According to ML-r2SCAN, Sc4Cu3V2O14 (scandium copper vanadium oxide) (space group P-1, no. 2) has a ΔE to next VB (same spin) of 0.021 eV.

According to ML-r2SCAN, Ti2Ni15Sn36W7 intermetallic (space group R3m, no. 160) has an unscreened free-electron (Drude) plasma energy of 2.52 eV.

At the ML-r2SCAN level, Cu2MnSnSe3S (space group Cm, no. 8) shows a largest gap in the phonon spectrum of 31 cm-1.

At the ML-r2SCAN shifted to the HSE06 gap + SOC level, Ba4NdTe6MoBr2 (space group I4/mmm, no. 139) shows a real part of the refractive index at 589 nm with the electric field perpendicular to c of 2.95.